Surrogate-model predictions

Compound  Space group  Case  Method  Result
ZnTe  F-43m  Nb on Zn's site next to interstitial Be  ML-predicted HSE06  binding energy (positive if they attract) (Nb_Zn(0) + Be_i(0) → Nb_Zn–Be_i(0)) 0.48 eV
C  Fd-3m  nearest-neighbour configuration of interstitial Be and the H interstitial  surrogate HSE06  binding energy (positive if they attract) (Fermi level at mid-gap) 1.6 eV